Surrogate-model predictions for real and hypothetical materials (not calculations).

Task: estimate the ML-r2SCAN result for a (001) slab of tetragonal Ti₅AgAl₄ (space group P4/mmm).
Answer: Ead of S using r²SCAN -3.5 eV

Q: What does an ML model of the study of adsorption in HSE06+D4 (starting from r2SCAN's structures) give for a (110) slab of cubic NbNiSn (space group F-43m)?
A: The H* adsorption energy ΔE_ads (hybrid DFT, HSE06+D4) is -1.0 eV.

Task: estimate the ML model of the study of adsorption in HSE06+D4 (starting from r2SCAN's structures) result for the (103) surface of W2SiO6 (space group Fddd).
Answer: adsorption energy E_ads of OH calculated using HSE06 with the D4 dispersion correction -1.5 eV

Task: estimate the ML-RPBE result for a (110) slab of cubic YFe₂Sn (space group Fm-3m).
Answer: energy of nitrogen adsorption with the revised Perdew–Burke–Ernzerhof (RPBE) functional -1.6 eV

Task: estimate the ML-RPBE result for a (010) slab of orthorhombic Mg₂ZrIn₃ (space group Cmmm).
Answer: energy of hydrogen adsorption with the revised Perdew–Burke–Ernzerhof (RPBE) functional 0.1 eV

Q: What does ML-RPBE give for the (100) surface of NaLu33Cu2Zn22GaGe5 (space group Amm2)?
A: The energy of oxygen adsorption with the revised Perdew–Burke–Ernzerhof (RPBE) functional is -2.9 eV.

Task: estimate the ML model of the study of adsorption in HSE06 (starting from r2SCAN's structures) result for a (001) slab of tetragonal Ti₅Tc₃ (space group P4/mmm).
Answer: E_ads(O) from HSE06 -2.9 eV

Q: What does an ML model of the study of adsorption in HSE06 (starting from r2SCAN's structures) give for a (100) slab of orthorhombic V₂SnSe₂S (space group Cmc2₁)?
A: The E_ads(O) from HSE06 is 1.0 eV.

Task: estimate the ML model of the study of adsorption in HSE06+D4 (starting from r2SCAN's structures) result for a (213) slab of tetragonal RuIr₂Zn₉ (space group I4/mmm).
Answer: H* adsorption energy ΔE_ads (hybrid DFT, HSE06+D4) -0.8 eV

Q: What does ML-RPBE give for a (001) slab of monoclinic YHf₂ZrN₄ (space group P2₁/m)?
A: The energy of oxygen adsorption with the revised Perdew–Burke–Ernzerhof (RPBE) functional is -1.1 eV.

Task: estimate the ML model of the study of adsorption in HSE06+D4 (starting from r2SCAN's structures) result for a (0001) slab of hexagonal Cr₂TeC (space group P6₃/mmc).
Answer: H* adsorption energy ΔE_ads (hybrid DFT, HSE06+D4) -1.0 eV

Task: estimate the ML-RPBE result for a (01-12) slab of trigonal Sr₄Eu₂Th₆C₉ (space group P-3m1).
Answer: energy of nitrogen adsorption with the revised Perdew–Burke–Ernzerhof (RPBE) functional -1.5 eV